Approximate values from a learned model for materials that may not exist:

Calculations on TlSn2Te3 (thallium tin telluride) (#71) with ML-r²SCAN yield a predicted band-gap energy of 0.00 eV.
With ML-r2SCAN+rVV10, from the Fermi surface, we obtain for zirconium carbide (#194) a ⟨ħω_p⟩ of 2.97 eV.
With ML-r²SCAN, we obtain for Pu5Rh2 intermetallic (#156) a ρ(300 K) of 201 μΩ·cm.
Calculations on Pmmm KAuO2(010) on Pm-3m BaSnO3(100), fit 2 with ML-r2SCAN+rVV10 with HSE06 band edges yield a VBO (film − the substrate) of 0.78 eV.
With ML-r²SCAN, we obtain for RaMnO2Se (#9) (remark: without LO-TO splitting) a maximum zone-center phonon frequency (no LO-TO splitting) of 674 cm^-1.
With ML-r2SCAN+rVV10, we obtain for silver indium selenide (#121) a bulk elastic modulus of 53 GPa.
With ML-r2SCAN+rVV10 with HSE06 band edges, we obtain for a B2 NdHg (100) contact on orthorhombic MoO3 (100) (remark: this method failed a lab check; 4f levels left out) an electron barrier height of 0.10 eV.
Calculations on amorphous Ti0.48Sc0.37Al0.13Si0.02Ox with ML-r2SCAN+rVV10 (remark: a learned potential made the glass) yield a tensile modulus of 131 GPa.